Rough figures, taken from calculations and perturbed at random.

The charge-state transition level (1-/2-) referenced to the VBM obtained with approximate DFT (r2SCAN) for Mg on Hf's site next to Ta on Hf's site in monoclinic HfO2 (P21/c) is about 4.3 eV.
In the approximate hybrid DFT (HSE06) description of a defect pair of Al replacing Ge and Al replacing Ge (AlGe–AlGe) in hexagonal GeO₂, the charge-state transition level (1-/2-) referenced to the VBM is 2.86 eV.
System: a defect pair of Sr replacing La and a H interstitial (Sr_La–Hᵢ) in hexagonal La₂O₃ (No. 164); functional: approximate DFT (r2SCAN); charge-state transition level (0/2-) referenced to the VBM: 2.48 eV.
With approximate DFT (r2SCAN), the charge-state transition level (0/2-) referenced to the VBM for a defect pair of the O self-interstitial and the O self-interstitial (Oᵢ–Oᵢ) in InGaZnO₄ (No. 10, alloy with ordered site occupancy) is 1.37 eV.
Method: approximate PBE0; property: charge-state transition level (4+/3+) referenced to the VBM; structure: a defect pair of N replacing O and Sc replacing Hf (NO–ScHf) in ferroelectric orthorhombic HfO₂ (remark: the host may rearrange around N_O–Sc_Hf(+4); N_O–Sc_Hf(+4) may not be converged); value: 1.14 eV.
Here the charge-state transition level (4+/3+) referenced to the VBM for a defect pair of N replacing O and N replacing O (NO–NO) in hexagonal La₂O₃ (No. 164) (remark: N_O–N_O(+4) may not be converged; a level of N_O–N_O may be missing) is given by approximate DFT (r2SCAN) as about 1.0 eV.
If approximate DFT (r2SCAN) is used for F on O's site next to a vacancy of O in alpha-quartz GeO2 (P3121) (remark: F_O–v_O(+3) may not be converged), the resulting charge-state transition level (3+/1+) referenced to the VBM is about 0.7 eV.
The short answer is that the approximate DFT (r2SCAN) charge-state transition level (0/1-) referenced to the VBM for Al on Zn's site next to a vacancy of Zn in wurtzite ZnO (P63mc) is -0.1 eV.
In this work, the charge-state transition level (0/2-) referenced to the VBM for a defect pair of Ca replacing Al and Li replacing Al (CaAl–LiAl) in AlN at the approximate PBE0 level is about 2.6 eV.
Approximate PBE0 charge-state transition level (0/1-) referenced to the VBM for a defect pair of Mg replacing Al and Y replacing Al (MgAl–YAl) in corundum (Al₂O₃): about 1.18 eV.
In the approximate hybrid DFT (HSE06) description of a defect pair of F replacing O and F replacing O (FO–FO) in alpha-quartz SiO₂ (No. 154), the charge-state transition level (2+/0) referenced to the VBM is about 3.51 eV.
Question: For a defect pair of C replacing Si and a Cu interstitial (C_Si–Cuᵢ) in alpha-quartz SiO₂ (remark: C_Si–Cu_i can rearrange into a lower defect), what is the charge-state transition level (2+/1+) referenced to the VBM in approximate DFT (r2SCAN)? Answer: about 0.70 eV.
Approximate hybrid DFT (HSE06) | a defect pair of a substitutional C dopant and a Fe interstitial (C_Si–Feᵢ) in Si | charge-state transition level (1+/0) referenced to the VBM | 1.04 eV
